Surrogate-model predictions

surrogate r2SCAN+rVV10 gives Li2SiO3(100) with a CuPd(110) overlayer (remark: this method failed a lab check: a work of adhesion's change between two substrates) a work of interfacial separation per unit area of 0.7 J/m2. surrogate r2SCAN+rVV10 predicts that In(110) [I4/mmm] grown on Rb2S(111) [Fm-3m] (remark: this method failed a lab check: work of separation) has an interface separation energy of 0.4 J/m2. surrogate r2SCAN+rVV10 predicts that CaTe(100) [Fm-3m] grown on BiVO4(010) [C2/c] has an interface separation energy of 0.6 J/m2. surrogate r2SCAN+rVV10 predicts that Nb5Te4(110) [I4/m] grown on Ta3N5(001) [Cmcm] (remark: this method failed a lab check: work of separation) has an interface separation energy of 1 J/m2. surrogate r2SCAN+rVV10 gives SrHg(100) [Pm-3m] grown on GaP(110) [F-43m] (remark: this method failed a lab check: work of separation) an interface separation energy of 1.4 J/m2. surrogate r2SCAN+rVV10 predicts that PrScO3(100) [Pnma] grown on HfPdSn(110) [F-43m] has an interface separation energy of 1.9 J/m2. surrogate r2SCAN+rVV10 gives CoSn2(100) [I4/mcm] grown on VB(001) [Cmcm] an interface separation energy of 2.5 J/m2. surrogate r2SCAN+rVV10 predicts that KBr(100) [Fm-3m] grown on ScN(100) [Fm-3m] has an interface separation energy of 0.3 J/m2. surrogate r2SCAN+rVV10 predicts that C2/m Pt3Si(110) on P63/m Ti3Se4(10-10) has an interface separation energy of 2 J/m2. surrogate r2SCAN+rVV10 predicts that P6/mmm LaCu2(0001) on Fm-3m ZrO2(111) (remark: this method failed a lab check: work of separation) has an interface separation energy of 1.1 J/m2. surrogate r2SCAN+rVV10 predicts that ScS(100) [Fm-3m] grown on Tc(10-10) [P63/mmc] has an interface separation energy of 2.5 J/m2. surrogate r2SCAN+rVV10 gives PdHg(101) [P4/mmm] grown on Sr3P4(010) [Fdd2] (remark: this method failed a lab check: work of separation) an interface separation energy of 1.1 J/m2.